formula, symmetry, system, method, remark, result
monoclinic In3 O12 Rb1 Ru2 Tl1, C2/m, -, ML-r²SCAN, -, ΔHf -1.32 eV/atom
monoclinic sodium bismuth indium sulfide Na2BiInS4, P2/m, "sulfur monovacancy, growth conditions most conducive to defect formation", ML-r2SCAN with HSE06 band edges, further charges may be stable, formation energy (EF = Eg/2) 0.70 eV